* LaZn2Ge2 (space group I4/mmm): ML-DFT (r2SCAN) plasma energy ħω_p 5.34 eV
* Ti$_{3}$V$_{2}$P$_{3}$ (space group Cmmm, no. 65): ML-DFT (r2SCAN) enthalpy of formation -1.11 eV atom⁻¹
* amorphous Y0.7Tb0.3O1.5 on SiGe: ML-r2SCAN with hybrid band edges (remark: a learned potential made the glass; this method failed a lab check; 4f levels left out) conduction band offset (insulator relative to the semiconductor) 1.91 eV
* Tm2O2Se (space group P-3m1), (0001) surface, from the bulk band edges: ML-DFT (r2SCAN) (remark: 4f levels left out) E$_{vac}$ − E$_{VBM}$ 4.77 eV
* NaGaC$_{2}$O$_{6}$ (space group R3m, no. 160): ML-r2SCANh clamped-ion dielectric permittivity ε(∞) 2.59
* Fe3Si on c-BN(001): ML-r2SCAN with HSE06 band edges (remark: this method failed a lab check) Schottky barrier height for electrons 3.25 eV
* A15 W, dilute Hf solute: ML-DFT (r2SCAN) impurity solution energy relative to its pure element 0.24 eV
* C16H20Cl2NiO10 (space group P-1): ML-hybrid DFT (HSE06) clamped-ion dielectric permittivity ε(∞) 2.75